orthorhombic AsLa3O7 [No. 63], arsenic–lanthanum anti-site defect pair, charge: 0
functional: ML-r2SCAN
energy cost of swapping two nearby atoms: 3.28 eV

orthorhombic IrReSi3 [No. 60], iridium–rhenium anti-site defect pair, charge: 0
functional: ML-r2SCAN
energy cost of swapping two nearby atoms: 0.97 eV

orthorhombic CaHfO3 [No. 62], calcium–hafnium anti-site defect pair, charge: 0
functional: ML-r2SCAN
energy cost of swapping two nearby atoms: 2.25 eV

monoclinic La2O6PtTi [No. 14], platinum–titanium anti-site defect pair, charge: 0
functional: ML-r2SCAN
energy cost of swapping two nearby atoms: 1.23 eV

orthorhombic AsLiN2 [No. 33], arsenic–nitrogen anti-site defect pair, charge: 0
functional: ML-r2SCAN
energy cost of swapping two nearby atoms: 5.39 eV

cubic InS4Sc2 [No. 227], scandium–sulfur anti-site defect pair, charge: 0
functional: ML-r2SCAN+rVV10
energy cost of swapping two nearby atoms: 5.21 eV

cubic Pd2Sr [No. 227], palladium–strontium anti-site defect pair, charge: 0
functional: ML-r2SCAN
energy cost of swapping two nearby atoms: 3.41 eV

In2GaN3 [Cmc21], Ga and In on each other's sites, charge: 0
functional: ML-r2SCAN
energy cost of swapping two nearby atoms: 0.16 eV

tetragonal F4Hf [No. 139], fluorine–hafnium anti-site defect pair, charge: 0
functional: ML-r2SCAN
energy cost of swapping two nearby atoms: 8.32 eV

rhombohedral C7Hf12Zr [No. 148], hafnium–zirconium anti-site defect pair, charge: 0
functional: ML-r2SCAN
energy cost of swapping two nearby atoms: -0.13 eV

monoclinic Hf3O16Ru2Zr3 [No. 9], ruthenium–zirconium anti-site defect pair, charge: 0
functional: ML-r2SCAN
energy cost of swapping two nearby atoms: 1.02 eV

cubic Ge3O8Zn2 [No. 212], germanium–zinc anti-site defect pair, charge: 0
functional: ML-r2SCAN
energy cost of swapping two nearby atoms: 2.06 eV

monoclinic GaMoS6Sr2 [No. 14], gallium–molybdenum anti-site defect pair, charge: 0
functional: ML-r2SCAN+U
energy cost of swapping two nearby atoms: 0.89 eV

rhombohedral BSb [No. 160], boron–antimony anti-site defect pair, charge: 0
functional: ML-r2SCAN
energy cost of swapping two nearby atoms: 3.16 eV

triclinic AsSTe [No. 2], arsenic–sulfur anti-site defect pair, charge: 0
functional: ML-r2SCAN
energy cost of swapping two nearby atoms: 0.79 eV

orthorhombic NiO6V2 [No. 60], vanadium–nickel anti-site defect pair, charge: 0
functional: ML-r2SCAN
energy cost of swapping two nearby atoms: 1.79 eV

monoclinic Ca2InNi2 [No. 15], indium–nickel anti-site defect pair, charge: 0
functional: ML-r2SCAN
energy cost of swapping two nearby atoms: 1.02 eV

rhombohedral AlAsTeZn [No. 160], aluminum–zinc anti-site defect pair, charge: 0
functional: ML-r2SCAN
energy cost of swapping two nearby atoms: 0.27 eV

In3C [P-3], C and In on each other's sites, charge: 0
functional: ML-r2SCAN
energy cost of swapping two nearby atoms: 3.40 eV

V12CoSi3 [Pmmm], V and Co on each other's sites, charge: 0
functional: ML-r2SCAN
energy cost of swapping two nearby atoms: 0.19 eV

orthorhombic GeRhTb [No. 63], germanium–rhodium anti-site defect pair, charge: 0
functional: ML-r2SCAN
energy cost of swapping two nearby atoms: 1.80 eV

V6Fe5Ru [Immm], Ru and V on each other's sites, charge: 0
functional: ML-r2SCAN
energy cost of swapping two nearby atoms: 0.14 eV

FeSb2S4 [R-3m], Sb and Fe on each other's sites, charge: 0
functional: ML-r2SCAN+rVV10
energy cost of swapping two nearby atoms: 0.59 eV

monoclinic O44Sn23 [No. 10], tin–oxygen anti-site defect pair, charge: 0
functional: ML-r2SCAN
energy cost of swapping two nearby atoms: 7.70 eV

orthorhombic H9InN2O8P2 [No. 43], nitrogen–indium anti-site defect pair, charge: 0
functional: ML-r2SCAN
energy cost of swapping two nearby atoms: 5.63 eV

monoclinic F2NNa2 [No. 12], fluorine–nitrogen anti-site defect pair, charge: 0
functional: ML-r2SCAN
energy cost of swapping two nearby atoms: 4.15 eV

cubic Mg8OSe7 [No. 216], oxygen–selenium anti-site defect pair, charge: 0
functional: ML-r2SCAN
energy cost of swapping two nearby atoms: 1.18 eV

As2Se3 [C2/m], As and Se on each other's sites, charge: 0
functional: ML-r2SCAN+rVV10
energy cost of swapping two nearby atoms: 1.28 eV

orthorhombic CuMnNiS4 [No. 74], manganese–copper anti-site defect pair, charge: 0
functional: ML-r2SCAN
energy cost of swapping two nearby atoms: 0.73 eV

Hf2SnPtO8 [P-1], Hf and Sn on each other's sites, charge: 0
functional: ML-r2SCAN+U
energy cost of swapping two nearby atoms: -0.19 eV

La5Ge3 [I4/mcm], Ge and La on each other's sites, charge: 0
functional: ML-r2SCAN
energy cost of swapping two nearby atoms: 3.00 eV

cubic AlCo2V [No. 225], aluminum–vanadium anti-site defect pair, charge: 0
functional: ML-r2SCAN
energy cost of swapping two nearby atoms: 1.11 eV